* Sr₈Co₈O₂₃ in Fmm2, No. 42: ML-r2SCAN+U universal anisotropy index A^U 0.30
* Ca₂MnHfS₅ in Cmc2₁, No. 36: ML-r2SCAN+rVV10 universal anisotropy index A^U 1.25
* Ca₃Zn₈ in Immm, No. 71: ML-DFT (r2SCAN) universal anisotropy index A^U 1.03
* C₆H₁₆Ag₂Br₄N₂ in P2₁/c, No. 14: ML-r2SCAN+rVV10 universal anisotropy index A^U 0.92
* Ti₃Nb₅VSn₃Ru₃ in R-3m, No. 166: ML-DFT (r2SCAN) universal anisotropy index A^U 0.140
* TbCo3Si2 in P6/mmm: ML-DFT (r2SCAN) universal anisotropy index A^U 0.054
* C₁₀H₈O₆Zn in C2/c, No. 15: ML-r2SCAN+rVV10 universal anisotropy index A^U 5.2
* Gd₂O₂(CN₂) in P-3m1, No. 164: ML-DFT (r2SCAN) universal anisotropy index A^U 5.9